Ba2NaMg2 (space group Cmmm) by ML-r2SCAN -> intraband plasma frequency 3.12 eV
SSmTeTl (331) (space group F-43m, no. 216) by ML-r2SCAN (remark: 4f levels left out) -> ionization energy 4.76 eV
ordered Si0.5Ge0.5O2 (space group I4_1md, no. 109), W_Ge by ML-HSE06 (remark: further charges may be stable) -> (0/+) charge transition level above the VBM 3.26 eV
amorphous SiO2/HfO2 gate stack with 75% La–25% Ga oxide dipole layer by ML-r2SCAN (remark: a learned potential made the glass; this method failed a lab check; the HfO2 is largely crystalline) -> Vth change -0.517 V
Rb2S(110) on RuSi(110) by ML-r2SCAN+rVV10 with HSE06 band edges -> valence band lineup (film measured from the substrate) -2.04 eV
Pnma TcP3(100) on C2/c SnNb2O6(001) by ML-r2SCAN+rVV10 with HSE06 band edges -> valence band lineup (film measured from the substrate) 1.19 eV
Ta2NbTe9O24 (space group Cm), at 300 K by ML-r2SCAN+U -> κL (isotopically pure) 1.43 W m-1 K-1
Sc2Se7Ti2 (111) (space group C2/m, no. 12) by ML-r2SCAN+U+rVV10 -> ionization energy 5.93 eV
TiTc(100)/CrI3(0001) stack by ML-r2SCAN+rVV10 with HSE06 band edges (remark: this method failed a lab check) -> electron injection barrier 0.51 eV
CaTe (space group P63mc), (10-10) surface by ML-r2SCAN -> surface energy 0.34 J/m^2
amorphous Hf46Nb34Si12Al8 oxide by ML-r2SCAN (remark: a learned potential made the glass) -> static k value 16.2
BaLa2N4Nb (101) (space group Cmcm, no. 63) by ML-r2SCAN -> electron work function 2.18 eV
BS3Tl (space group P2_1/c, no. 14) by ML-r2SCAN+rVV10 -> mean linear CTE at 300 K 22.2 ×10⁻⁶ K⁻¹
Sr3Hf gate electrode on ZrO2, interfacial oxygen 4.5 nm⁻² by ML-r2SCAN (remark: a learned potential made the glass) -> unrelaxed work of separation 3.52 J/m^2
HO6VZr2 (space group P2_1/c, no. 14) by ML-r2SCAN+U -> hole effective mass 9.1 m₀
β-Al1.25In0.25Ga0.5O3/β-Al0.75In0.25GaO3 heterojunction, coherently strained to (−201)-oriented β-AlGaO3 by an ML model of a dielectric-dependent hybrid+SOC (remark: this method failed a lab check) -> valence band lineup (first layer measured from the second layer) -0.17 eV